Surrogate-model predictions (not calculations).

With ML-DFT-r2SCAN, we obtain for ZnCuSn (F4̄3m, cubic) a plasma frequency of 8.34 eV.
With ML-HSEsol, we obtain for K₂ZnSiTe₅ (P2₁/m, monoclinic) a heat of formation of -0.62 eV/atom.
Calculations on BaRhIn₄ (Pmma, orthorhombic) with ML-DFT-r2SCAN yield a predicted energy band gap of 0.00 eV.
Calculations on TiN(001) on PtCoO2(01−12) (delafossite structure) with ML-r2SCAN+rVV10 (remark: this method failed a lab check) yield an ideal work of separation (W_sep) of 2.16 J/m^2.
With ML-r2SCAN with HSE06 band edges, we obtain for C_Ga in ScGa₃C₃ (P6₃/mmc, hexagonal) (remark: further charges may be stable) an ε(+/0) − E_v of 0.81 eV.
With ML-r2SCAN+rVV10, we obtain for MgInGeAs₃ (Cm, monoclinic) (remark: without LO-TO splitting) a highest optical phonon frequency at Γ of 315 cm^-1.
Calculations on LaMn₄Sb₁₂ (Im3̄, cubic) with ML-DFT-r2SCAN yield a B_0 of 50.7 GPa.
With ML-DFT-PBEsol, we obtain for CoTi₂ (I4/mmm, tetragonal) a resistivity ρ at 300 K of 19.5 uOhm cm.
Calculations on the InGaAs (43.75% In)/In₀.₃₇₅Al₀.₅₆₂₅Ga₀.₀₆₂₅As₀.₁₂₅P₀.₈₇₅ heterojunction, coherently strained to (001)-oriented InP with ML-HSE06 with spin–orbit coupling (remark: this method failed a lab check) yield a valence-band edge of In₀.₄₃₇₅Ga₀.₅₆₂₅As above that of In₀.₃₇₅Al₀.₅₆₂₅Ga₀.₀₆₂₅As₀.₁₂₅P₀.₈₇₅ of 0.47 eV.
Calculations on interstitial Te diffusion in ThTe₅ (Cmcm, orthorhombic) (path: the easiest) with ML-r2SCAN on a learned potential's paths yield a migration energy ΔE_m of 0.34 eV.
With an ML model of a dielectric-dependent hybrid with spin–orbit coupling, we obtain for the β-(Al₀.₁₂₅Ga₀.₈₇₅)₂O₃/β-Al₁.₂₅In₀.₂₅Ga₀.₅O₃ heterojunction, coherently strained to (010)-oriented β-Al₀.₂₅In₀.₅Ga₁.₂₅O₃ (remark: this method failed a lab check) a valence-band edge of β-Al₀.₂₅Ga₁.₇₅O₃ above that of β-Al₁.₂₅In₀.₂₅Ga₀.₅O₃ of 0.21 eV.
Calculations on Ge(TeO₃)₂ (P2₁/c, monoclinic) with ML-DFT-r2SCAN yield a predicted energy band gap of 4.56 eV.
Calculations on I41/a ZrGeO4(001) on P-3m1 CaMg2Bi2(0001), fit 2 with ML-r2SCAN+rVV10 with HSE06 band edges yield a valence-band edge of ZrGeO₄ above that of CaMg₂Bi₂ of -5.34 eV.
Calculations on Ba₂CaTb₅Bi₄Au₈ (I4/mcm, tetragonal) with ML-DFT-r2SCAN yield a heat of formation of -0.97 eV/atom.
Calculations on amorphous Zn52Mo27Ge21 oxide with ML-r2SCAN+rVV10 (remark: a learned potential made the glass) yield an elastic modulus (E) of 64 GPa.
With ML-DFT-r2SCAN, we obtain for Ti3Cu4 on InAlAs2(001) an interface energy of -0.15 J/m^2.